Formula & Symmetry & Functional & Average electron effective mass [m_0] \\
\hline
RbVOF3 & Pbam & ML-r2SCAN+U & 14.1 \\
rhombohedral RbLiTiO3 & R3 & ML-r²SCAN & 5.7 \\